Learned estimates of DFT results for real and hypothetical materials (not calculations)

[ML-DFT-r2SCAN] hexagonal Os2ReC3 (#187): N(E_F) = 0.249 per eV per atom
[ML-DFT-HSE06] (010) triclinic Sr3Se4O11 surface (#2), from the bulk band edges: electron affinity χ = 1.76 eV
[ML-r2SCAN shifted to the HSE06 gap] orthorhombic SrScAgSe2S (#63): threshold energy for direct absorption of 1 per micrometer = 2.29 eV
[ML-r2SCAN+rVV10] amorphous W48Y29Fe23 oxynitride with 60% N (remark: a learned potential made the glass): cation coordination number (mean) = 5.34
[ML-DFT-r2SCAN] Ba2Zn3Pd4Sn (P-4m2): ρλ = 18.2 ×10⁻¹⁶ Ω m²
[ML-DFT-r2SCAN] rhombohedral Na3Cr3SnS8 (#166): magnetic moment per atom = 0.000 μ_B/atom
[ML-DFT-r2SCAN] hexagonal YPd6Ga4 (#187): reflectance at a wavelength of 633 nm = 54.7 %
[ML-DFT-r2SCAN] tetragonal Sc2RuAg3 (#123): Pugh's ratio B/G = 2.65